Estimated by a model fitted to DFT

Within surrogate r2SCAN, the N_Si-V_Si pair in the +3 charge state in SiC (F-43m) (3C) is found to have a long-range migration barrier of 6.75 eV.
Within estimated HSE06, vacancy-mediated N diffusion in GaP (F-43m) (zinc-blende, on P's site, paired with a vacancy of P, charge +3) is found to have a migration barrier of 2.29 eV.
Interstitial Mn diffusion in ZnTe (F-43m) (zinc-blende, charge +2) was studied in ML-predicted r2SCAN, where its activation energy for migration equals 0.62 eV.